compound, space group, system, functional, remark, result
Cu1 P5 Sr5, C2/m, -, ML-r2SCAN meta-GGA, -, ΔHf -1.06 eV atom⁻¹
solid solution of phosphorus in iridium at a temperature of 550 K, -, -, ML-r2SCAN meta-GGA, -, grain-boundary segregation free energy ΔG_seg -1.79 eV
Al1 C1 Fe1 O1, Pmc21, "(110) face, from the bulk band edges", ML-HSE06 hybrid DFT, -, ionization potential 5.32 eV
bilayer ZrNI (space group 59), -, -, ML-r2SCAN+rVV10, this method failed a lab check, work of adhesion (Wad) 0.261 J/m²
a-ZrO2/Cr3Mo interface, -, -, ML-r2SCAN meta-GGA, a learned potential made the glass, ideal work of separation with unrelaxed surfaces 3.18 J/m²
MgAl2O4 (magnesium aluminate), P21/m, "(101) face, from the bulk band edges", ML-r2SCAN meta-GGA, -, ionization potential 6.45 eV
Ir(001) deposited on MnP-structured NiSi(111), -, -, ML-r2SCAN+rVV10, this method failed a lab check, separation work 4.88 J/m²
As2 Cd1 Sn2, I41/amd, -, ML-r2SCAN meta-GGA, -, shear modulus of elasticity 19.8 GPa
amorphous Y83Zn10Ti7 oxide, -, -, ML-r2SCAN meta-GGA, a learned potential made the glass, zero-frequency dielectric constant 18.9
"amorphous LaSiON (23.5 at.% La, 17 at.% Si, 39.9 at.% O and 19.6 at.% N)", -, -, ML-r2SCAN meta-GGA, a learned potential made the glass, ΔE_form -2.73 eV atom⁻¹
AgMg(110) deposited on Ga2O3(0001) (corundum type), -, -, ML-r2SCAN+rVV10 with HSE06 band edges, -, Schottky barrier height for electrons 0.60 eV
Bi2 Ir3 S1 Se1, R3m, (01-18) face, ML-r2SCAN meta-GGA, -, r2SCAN-calculated adsorption energy E_ads for H2O -0.57 eV
P63mc GaN(11-20) on P63/mmc HfS2(0001), -, -, ML-r2SCAN+rVV10 with HSE06 band edges, -, ΔEv (film relative to the substrate) 0.62 eV
Ac1 Ge4 La7 Se4, I41/amd, -, ML-r2SCAN meta-GGA, -, estimated band gap 0.00 eV
F2 Ru3 S5, Pca21, -, ML-HSE06 hybrid DFT, -, estimated band gap 1.34 eV
"a-HfO2/ScAl interface, interfacial oxygen 4.5 nm⁻²", -, -, ML-r2SCAN meta-GGA, a learned potential made the glass; this method failed a lab check, metal gate effective work function 3.48 eV